Compound, Symmetry, System, Method, Result
Y10Ag6Se15O3, Cm, at 300 K, ML-DFT-r2SCAN, isotopically pure lattice thermal conductivity 0.68 W/mK
Y4Bi3S, "I4mm, No. 107", -, ML-r2SCAN+rVV10, bulk modulus 65 GPa
Ga4SbP3, "Amm2, No. 38", -, ML-r2SCAN+rVV10, "κL (avg., isotopically pure, 300 K, r2SCAN-BTE) 31.7 W/mK"
face-centered cubic Pt, -, dilute P impurity, ML-DFT-r2SCAN, enthalpy of solution from the pure element 0.37 eV
U2Pt3PoSi4, P-4m2, -, ML-DFT-r2SCAN, ΔHf -0.73 eV atom⁻¹
SrTi3N4, "Cmmm, No. 65", (010) surface plane, an ML model of the study of adsorption in HSE06+D4 (starting from r2SCAN's structures), adsorption energy of sulfur from HSE06 with the D4 dispersion correction -1.69 eV
Li9AuGe3, "C2/m, No. 12", (40-1) surface plane, ML-RPBE, H adsorption energy (RPBE) -0.16 eV
potassium telluride (110) on top of InGaP2(100) [zincblende (110)], -, -, ML-r2SCAN+rVV10 with HSE06 band edges, VBM of K2Te relative to InGaP2 -0.86 eV